Throughout this document, values are a machine-learned model's estimates of what the named functional would produce, not calculations or measurements. Some random noise has been added.

For a system consisting of K(110) on calcium hexaboride-type YB6(111) with N impurities at 6.9e14 cm⁻² trapped beneath the film (remark: this method has passed no lab check, and failed one on pairs that react), the estimated r2SCAN+rVV10 relaxed work of separation (impurity left on the energetically preferred surface) is 1.71 J/m2.
We consider the P-on-Sn substitution with an interstitial Ag atom as its nearest neighbour in SnO, for which the estimated HSE06 complex binding energy (sum of the two neutral formation energies minus that of the neutral pair) is 0.88 eV.
Estimated HSE06 | the complex formed when the B_i defect joins a vacancy whose nearest neighbours include three Be in Ge (Fd-3m) | neutral-interstitial binding energy | 3.1 eV
For a system consisting of Mg on a host lattice site at the boundary between Si(001) and a film of ScGe (remark: an idealized interface), the estimated r2SCAN interfacial dopant segregation energy is about -2.2 eV.
Checked the estimated HSE06 pair binding energy (energy of the isolated neutral defects minus that of the neutral pair) for the nearest-neighbour pair of vanadium on the Si sublattice and Sr occupying one Ge site in SiGe, ordered as zinc blende (the real alloy is random) and got 3.26 eV.
What does estimated r2SCAN give for the minimum segregation energy (interface minus semiconductor interior, at the most favourable site) of GdSi2 on Si(001) with the Nb interstitial at the interface (remark: an idealized interface)? -2.7 eV.
The value we adopt for the estimated r2SCAN segregation energy (best interface site versus semiconductor bulk, negative values favour pile-up) of Fe at an interstitial site in the interfacial region of Rh2Sb/Si(001) (remark: an idealized interface) is about -1.8 eV.
Here the pair stabilization energy (energy saved by combining two neutral defects into a neutral complex) for a defect pair in GeO2 (P3121) with Cu substituting for Ge next to an interstitial Ta atom is given by estimated HSE06 as 6.8 eV.
Based on estimated r2SCAN, the segregation energy for a single Mn interstitial at the interface that SiGe(110) forms with Hf5Ge3 (remark: an idealized interface) is estimated at -2.3 eV.
The estimated r2SCAN value of the film-substrate work of separation (including relaxation, with the impurity remaining on the surface where it is more stable) for W(110) bonded to LaScO3(100) (orthorhombic perovskite structure) with Cl impurities at 7.7e14 cm⁻² in between (remark: not checked against measurements) is about 0.04 J/m².
What does estimated HSE06 give for the interstitial trapping energy of the Ti interstitial trapped by a complex of one vacancy and three Bi on adjoining lattice sites in Ge (Fd-3m) (remark: all defects neutral)? 1.5 eV.
Evaluating the pairwise binding energy for the first-neighbour pair formed by the Nb_Ge substitutional defect and the Nb-on-Ge substitution in Ge (Fd-3m) (remark: all defects neutral) with estimated HSE06 gives 0.7 eV.
